Output of a DFT surrogate for real and hypothetical materials (not calculations)

monoclinic CrGeSe (P21/m) was studied in ML-r²SCAN+rVV10, where its universal anisotropy index A^U equals 1.44.

orthorhombic Sn3H6BrN3O4 (Cmc21) was studied in ML-r²SCAN+rVV10, where its universal anisotropy index A^U equals 2.09.

triclinic ZrVO3 (P-1) was studied in ML-r²SCAN+U, where its universal anisotropy index A^U equals 0.51.

Within ML-r2SCAN, orthorhombic La3TeAu3 (Imm2) is found to have a universal anisotropy index A^U of 1.13.

Within ML-r2SCAN, monoclinic LaZrGe5Rh7 (Cm) is found to have a universal anisotropy index A^U of 0.252.

Ti2PdBi (P4/mmm) was studied in ML-r2SCAN, where its universal anisotropy index A^U equals 0.81.

Within ML-r2SCAN, monoclinic Mg3NiPt3As4 (Pm) is found to have a universal anisotropy index A^U of 0.57.

Within ML-r2SCAN, Ag5Cr4 (I4/mmm) is found to have a universal anisotropy index A^U of 1.00.

Within ML-r2SCAN, Mg8As (I4/mmm) is found to have a universal anisotropy index A^U of 3.4.

Rb3Tm2Ag4Br13 (Pn-3) was studied in ML-r²SCAN+rVV10, where its universal anisotropy index A^U equals 0.257.

Within ML-r2SCAN, tetragonal Mg4Ir3Zn (I4/mmm) is found to have a universal anisotropy index A^U of 1.68.

Within ML-r2SCAN, tetragonal Mg3In4Si4 (P-4m2) is found to have a universal anisotropy index A^U of 0.70.

monoclinic SnPO3F (P21/c) was studied in ML-r²SCAN+rVV10, where its universal anisotropy index A^U equals 1.65.

Within ML-r²SCAN+rVV10, Ba2Sr2Sb2O (I4/mmm) is found to have a universal anisotropy index A^U of 0.34.

hexagonal Mo4ZnAlC2 (P-6m2) was studied in ML-r2SCAN, where its universal anisotropy index A^U equals 0.187.

Within ML-r2SCAN, cubic Sc3Ni6V2 (Im-3m) is found to have a universal anisotropy index A^U of 0.277.

monoclinic Pt3Zn5Si (C2/c) was studied in ML-r2SCAN, where its universal anisotropy index A^U equals 1.16.

monoclinic Ba2Nb3(VN3)6 (P21/c) was studied in ML-r²SCAN+U, where its universal anisotropy index A^U equals 0.74.

tetragonal NdLa2 (P4/nmm) was studied in ML-r2SCAN, where its universal anisotropy index A^U equals 1.38.

Within ML-r2SCAN, hexagonal U2OsTi3 (P63/mmc) is found to have a universal anisotropy index A^U of 0.164.

Within ML-r²SCAN+rVV10, triclinic C16H4N4At4 (P-1) is found to have a universal anisotropy index A^U of 6.6.

tetragonal Mo2Ni9Zn (P4/mmm) was studied in ML-r2SCAN, where its universal anisotropy index A^U equals 0.64.

orthorhombic LaCo2MnC (Cmcm) was studied in ML-r2SCAN, where its universal anisotropy index A^U equals 0.54.

Within ML-r2SCAN, monoclinic Y2ScBe (Pm) is found to have a universal anisotropy index A^U of 0.55.